# Values estimated by a neural network (not simulated directly)

Calculations on a-Zr₀.₃₉Ba₀.₂₅Al₀.₂P₀.₁₆O₁.₇₃ with ML-r²SCAN (remark: a learned potential made the glass) yield a low-frequency dielectric constant of 13.3.
Calculations on Sc(0001) on top of Al-terminated LiAlO₂(101) (γ-LiAlO2 structure) with ML-r2SCAN+rVV10 (remark: this method failed a lab check) yield a W_sep of 2.56 J/m².
Calculations on BaSe2 in C2/c (temperature: 300) with ML-r2SCAN+rVV10 yield a lattice contribution to the thermal conductivity at 300 K (directional average, single isotope per element, r2SCAN + BTE) of 1.85 W m⁻¹ K⁻¹.
With ML-HSE06, we obtain for GaTaN₃ in Pm3̄m a formation energy per atom of -0.18 eV atom⁻¹.
Calculations on Ni₃B₇O₁₃I in F4̄3c with ML-PBEsol yield a formation energy per atom of -2.01 eV atom⁻¹.
Calculations on the (001) surface of CrUS3 in Pnma with ML-r²SCAN yield a work function Φ of 4.71 eV.
Calculations on Sc₂SeS₂ in C2/m with ML-r²SCAN yield a static εr of 19.9.
With ML-r²SCAN, we obtain for HgIn2Se4 in I-4 an electronic contribution to the dielectric constant from r2SCAN of 7.70.